These calculated values have been blurred a little, so none is exact

compound & space group & case & method & remark & result \\
\hline
zinc-blende SiGe & F$\bar{4}$3m, no. 216 & Sb on the Si site neighboring the Si vacancy, ordered alloy phase & approximate HSE06 hybrid DFT & Sb_Si–v_Si(0) can rearrange into a lower defect; Sb_Si–v_Si(-1) can rearrange into a lower defect; Sb_Si–v_Si can rearrange into a lower defect & (0/-) CTL below the CBM 0.83 eV \\
baddeleyite-type hafnia & - & Ba on the Hf site neighboring Mg on the Hf site & approximate HSE06 hybrid DFT & - & binding energy E$_{b}$ (> 0 is attractive) for Ba$_{Hf}^{2-}$ + Mg$_{Hf}^{2-}$ -> (Ba$_{Hf}$–Mg$_{Hf}$)$^{4-}$ -0.34 eV \\
rhombohedral LAO & - & Mg on the Al site neighboring the La vacancy & approximate HSE06 hybrid DFT & the host may rearrange around Mg_Al–v_La(+1); a lower state of Mg_Al–v_La(+1) may be missing & binding energy E$_{b}$ (> 0 is attractive) for Mg$_{Al}^{0}$ + V$_{La}^{+}$ -> (Mg$_{Al}$–V$_{La}$)$^{+}$ 1.69 eV \\
wurtzite gallium(III) nitride & - & As on the N site neighboring Li on the Ga site & approximate HSE06 hybrid DFT & As_N–Li_Ga can rearrange into a lower defect & binding energy E$_{b}$ (> 0 is attractive) for neutral pair from neutral constituents 2.74 eV \\
alpha-quartz silicon dioxide & - & As on the Si site neighboring P on the Si site & approximate HSE06 hybrid DFT & the host may rearrange around As_Si–P_Si(-2) & binding energy E$_{b}$ (> 0 is attractive) for As$_{Si}^{-}$ + P$_{Si}^{-}$ -> (As$_{Si}$–P$_{Si}$)$^{2-}$ 0.21 eV \\
wurtzite zinc(II) oxide & - & Ag on the Zn site neighboring Cl on the O site & approximate HSE06 hybrid DFT & - & binding energy E$_{b}$ (> 0 is attractive) for neutral pair from neutral constituents 2.32 eV \\
monoclinic HZO & Pc, no. 7 & W on the Hf site neighboring the O vacancy, ordered alloy phase & approximate HSE06 hybrid DFT & - & binding energy E$_{b}$ (> 0 is attractive) for W$_{Hf}^{2-}$ + V$_{O}^{0}$ -> (W$_{Hf}$–V$_{O}$)$^{2-}$ 1.46 eV \\
monoclinic IGZO & P2/m, no. 10 & Li on the Zn site neighboring Mg on the Zn site, ordered alloy phase & approximate HSE06 hybrid DFT & - & (0/-) CTL above the VBM 0.69 eV \\